Machine-learning estimates, not calculations

With ML-estimated HSE06, we obtain for a complex of F on the O site and a La_Al substitution in theta-Al2O3 a binding energy at E_F = the conduction band's bottom of 1.48 eV.

Calculations on Be on Hf's site next to Sr on Zr's site in HfZrO4 (Pc) (an ordered alloy) with estimated HSE06 yield an equilibrium binding energy at the host's own trapped hole's level of 1.04 eV.

Calculations on B on Zr's site next to Si on Zr's site in monoclinic ZrO2 with ML-estimated HSE06 yield a complex binding energy, B_Zr(-1) + Si_Zr(-2) → B_Zr–Si_Zr(-3) of 0.53 eV.

With estimated HSE06, we obtain for a Sc_Ga substitution paired with interstitial Li in monoclinic Ga2O3 a binding energy (positive if they attract) (Fermi level at mid-gap) of 0.06 eV.